Values estimated by a neural network:

Calculations on amorphous Zn-Si-W-Ge-O (cation ratio Zn:Si:W:Ge = 49:30:14:7) with ML-DFT-r2SCAN (remark: a learned potential made the glass) yield a static k value of 9.
With an ML model of the study of a defect (r2SCAN+rVV10, against HSE06's band edges), we obtain for Ga incorporated on the Ge sublattice (Ga_{Ge}) in NiSnGeS9 in R32 (remark: further charges may be stable) a formation energy of the defect with the Fermi level at mid-gap, under growth conditions that favour it of 0.5 eV.